Estimates, from a fitted model

For each compound: ML-estimated band gap [eV]; ML-estimated volume modulus [GPa]; ML-estimated melting point [kelvin]
Li$_{2}$Hg$_{3}$Te$_{4}$ | 1.07 30 858
La$_{2}$Ni$_{3}$B$_{4}$O$_{12}$ (Pnma, No. 62) | 4.22 140 1738
Cd$_{2}$Fe$_{2}$O$_{5}$ (Ima2, No. 46) | 1.87 160 1593
MgCo$_{0.2}$Mn$_{0.8}$SiO$_{4}$ | 4.63 140 1656
Sr$_{1.88}$Ba$_{0.12}$MgMoO$_{6}$ | 2.66 130 2126
RhSi$_{3}$As$_{3}$ (Cm, No. 8) | 1.20 110 1313
Li$_{0.37}$K$_{0.63}$I | 5.69 14 766
YbCeS2.96Se0.04 | 1.34 80 1826
Sb$_{0.62}$Bi$_{0.38}$SeI | 1.45 22 754
Cs$_{2}$In$_{8}$Se$_{13}$ | 2.04 22 1174
Sc$_{2}$Al$_{3}$H$_{15}$ | 3.44 45 788
PRuSe | 1.10 150 1605
Ag3Bi0.9Sn0.1Se4 | 0.57 47 886
InP$_{0.92}$Sb$_{0.08}$ | 1.17 67 1204
Ag$_{0.05}$Cu$_{2.95}$NO$_{0.396}$ | 1.59 110 1229
CuTi$_{0.38}$Sn$_{1.62}$S$_{4}$ | 0.81 55 1012
Ho$_{1.2}$Yb$_{0.8}$Ge$_{2}$O$_{7}$ | 3.98 140 2039
Ce$_{0.2}$Gd$_{0.8}$Fe$_{2}$BiO$_{6}$ | 1.92 150 1569
HgCr$_{2}$S$_{3.5}$Te$_{0.5}$ | 1.06 80 1408
CuGa$_{0.89}$In$_{0.11}$Se$_{2}$ | 1.59 65 1278
TmCdAsO (P4/nmm, No. 129) | 1.58 90 1736
Na$_{2}$Cd$_{3}$Sn$_{2}$S$_{8}$ | 2.50 30 1018
Fe6ZrS8 | 0.59 78 1454
Al$_{4}$Br$_{3}$ClO$_{4}$ | 6.23 35 1153
Na$_{0.1}$Zn$_{0.9}$Ge$_{1.3}$Ga$_{0.7}$N$_{3}$ | 3.14 170 1711
Li$_{4}$V$_{4}$Cr$_{4}$Ge$_{3}$S$_{20}$ | 1.00 62 1304
Hg0.6Zn0.4Te | 0.50 44 1065
Zn0.3Cu2Sn1.7Se2.32S1.68 | 1.07 53 965
Ba$_{0.15}$Cu$_{2.85}$FSe$_{3}$S | 1.31 56 861
Hg3P0.8As0.2Se4Br | 2.19 29 749
FeMo2H6C4S2O2 | 2.25 25 755
Nb$_{4}$GaSe$_{7.2}$S$_{0.8}$ | 0.13 90 1573